Surrogate-model predictions

We ran ML-r2SCAN+rVV10 on the TiSi(001) [Pnma]/HfH₂(112) [I4/mmm] interface and found that its interfacial work of separation is 2.45 J/m2.

We ran ML-r2SCAN+rVV10 on Pnma Sr3SiO(100) on Fd-3m Gd2Sn2O7(110) and found that its interfacial work of separation is 1.37 J/m2.

We ran ML-r2SCAN+rVV10 on the HfRu(100) [Pm-3m]/BaGeF₆(10-10) [R-3m] interface (remark: this method failed a lab check: work of separation) and found that its interfacial work of separation is 2.6 J/m2.

We ran ML-r2SCAN+rVV10 on the Zr₅Te₄(110) [I4/m]/Co(10-10) [P6₃/mmc] interface and found that its interfacial work of separation is 2.03 J/m2.